Sc15V2Ge6N (Amm2), (011) surface by ML-RPBE → ΔE_O (RPBE) -3.44 eV
W₂MnB₂(201) (#127) by ML-r2SCAN meta-GGA → r2SCAN-calculated hydrogen adsorption energy ΔE_H -0.91 eV
ScCo4Zn (P-6m2), (0001) surface by ML-RPBE → ΔE_N (RPBE) -0.82 eV
Ba₂SrP₁₈(110) (#123) by ML-r2SCAN meta-GGA → r2SCAN-calculated hydrogen adsorption energy ΔE_H 0.32 eV
AgBi2As (P4mm), (001) surface by ML-RPBE → CO adsorption energy (RPBE) 0.01 eV
Ga₂Mo₃O₁₂(101̄4) (#167) by ML-RPBE → ΔE_S (RPBE) 1.43 eV
SrMnAs₂(111̄) (#14) by ML-RPBE → CO adsorption energy (RPBE) -0.47 eV
SnNbF₆(110) (#199) by an ML model of the study of adsorption in HSE06 (starting from r²SCAN+rVV10's structures) → adsorption energy E_ads of CO calculated with the HSE06 hybrid functional -0.32 eV
Sc₃BaTe(100) (#221) by ML-RPBE → ΔE_H (RPBE) -0.77 eV
NbFe₁₅Sb₄(115) (#123) by ML-RPBE → CO adsorption energy (RPBE) -1.61 eV
NbCoIr (P63/mmc), (11-20) surface by ML-RPBE → ΔE_H (RPBE) -0.66 eV
K₃MgP(111) (#129) by an ML model of the study of adsorption in HSE06+D4 (starting from r²SCAN's structures) → adsorption energy ΔE_S calculated with HSE06+D4 -2.12 eV
Y₂Zn₅Ga₃(100) (#115) by an ML model of the study of adsorption in HSE06 (starting from r²SCAN's structures) → HSE06 adsorption energy of O -1.58 eV
Rh₆In₇Ga₇(112̄0) (#160) by ML-RPBE → ΔE_O (RPBE) 0.36 eV
LiCu2Au8 (C2/m), (001) surface by ML-RPBE → OOH adsorption energy (RPBE) 4.12 eV
MgCN₂(011̄2) (#166) by an ML model of the study of adsorption in HSE06 (starting from r²SCAN's structures) → HSE06 adsorption energy of S 1.72 eV
ThMgGe₄(102) (#38) by ML-BEEF-vdW, on RPBE's structures → E_ads of CH₃ (BEEF-vdW) 0.40 eV
Al₂Re₂Si₄Ge₃C₅(103) (#129) by ML-RPBE → ΔE_H (RPBE) -0.67 eV
BaCa₂O₃(0001) (#164) by an ML model of the study of adsorption in HSE06+D4 (starting from r²SCAN's structures) → adsorption energy ΔE_F calculated with HSE06+D4 -0.53 eV
CsSn₂Ge₃(100) (#12) by ML-RPBE → ΔE_N (RPBE) 0.90 eV
CaSc₃Pd₄(101) (#123) by ML-RPBE → ΔE_H (RPBE) -0.49 eV
CaAg₂Sn₂(103) (#139) by ML-BEEF-vdW, on RPBE's structures → H adsorption energy (BEEF-vdW) 0.18 eV
La₂SrRh(103) (#71) by ML-RPBE → OH adsorption energy (RPBE) -2.02 eV
LaMn₂AlCo₄(110) (#31) by ML-RPBE → ΔE_H (RPBE) -0.61 eV